# Output of a DFT surrogate for known or invented materials (not first-principles results)

ML-r²SCAN with HSE06 band edges run on BeAu on Ge(110) (remark: this method failed a lab check) finished: E_c − E_F at the interface = 0.66 eV
ML-r²SCAN+U run on SrFe2(V2O7)2 (Pmma) (remark: without LO-TO splitting) finished: highest-frequency Γ mode without LO–TO splitting = 1029 cm-1